## Cu₃VSe₂S₂ (space group Cmm2), at T = 300 K
ML-r²SCAN results
isotopically pure lattice thermal conductivity: 8.5 W m-1 K-1

## NdCd₃P₃ (space group P6₃/mmc), temperature: 300
ML-r²SCAN results
average lattice thermal conductivity κ_L at 300 K without isotope scattering (Boltzmann transport equation, r2SCAN): 2.33 W m-1 K-1

## MgV3Si2O8 (space group Cmcm), at 300 K
ML-r2SCAN+U results
isotopically pure lattice thermal conductivity: 22.5 W m-1 K-1

## AgAuIn₂Se₂S₂ (space group C2)
ML-r2SCAN+rVV10 results
average lattice thermal conductivity κ_L at 300 K without isotope scattering (Boltzmann transport equation, r2SCAN): 0.48 W m-1 K-1

## Tl₂Pb₄Mg₃Ge₄S₁₆ (space group I-42d), temperature: 300
ML-r²SCAN results
average lattice thermal conductivity κ_L at 300 K without isotope scattering (Boltzmann transport equation, r2SCAN): 0.35 W m-1 K-1

## Li2ZrTeO6 (space group P-3), at 300 K
ML-r²SCAN results
isotopically pure lattice thermal conductivity: 5.1 W m-1 K-1

## CsVBr₄·2H₂O (space group C2/c), at T = 300 K
ML-r2SCAN+U results
isotopically pure lattice thermal conductivity: 0.63 W m-1 K-1

## Mg₆AsPN₂ (space group R32)
ML-r²SCAN results
average lattice thermal conductivity κ_L at 300 K without isotope scattering (Boltzmann transport equation, r2SCAN): 5.0 W m-1 K-1

## Mg₂HgCdSe₄ (space group I-42m), temperature: 300
ML-r²SCAN results
average lattice thermal conductivity κ_L at 300 K without isotope scattering (Boltzmann transport equation, r2SCAN): 2.18 W m-1 K-1

## Sr₄Al₆O₁₂Te (space group I-43m), at T = 300 K
ML-r²SCAN results
isotopically pure lattice thermal conductivity: 1.67 W m-1 K-1

## Sr₈VInN₈ (space group Pbcm)
ML-r²SCAN results
average lattice thermal conductivity κ_L at 300 K without isotope scattering (Boltzmann transport equation, r2SCAN): 1.90 W m-1 K-1

## ZnLa₂Se₄ (space group P-3m1), at T = 300 K
ML-r2SCAN+rVV10 results
isotopically pure lattice thermal conductivity: 1.62 W m-1 K-1

## CsHfAsSe (space group P21/m)
ML-r²SCAN results
average lattice thermal conductivity κ_L at 300 K without isotope scattering (Boltzmann transport equation, r2SCAN): 2.13 W m-1 K-1

## ZnSeS (space group P2₁3), temperature: 300
ML-r2SCAN+rVV10 results
average lattice thermal conductivity κ_L at 300 K without isotope scattering (Boltzmann transport equation, r2SCAN): 1.61 W m-1 K-1

## InGa₇Sb₈ (space group F-43m), at T = 300 K
ML-r2SCAN+rVV10 results
isotopically pure lattice thermal conductivity: 21.8 W m-1 K-1

## InPO₃ (space group Pnma), temperature: 300
ML-r²SCAN results
average lattice thermal conductivity κ_L at 300 K without isotope scattering (Boltzmann transport equation, r2SCAN): 1.23 W m-1 K-1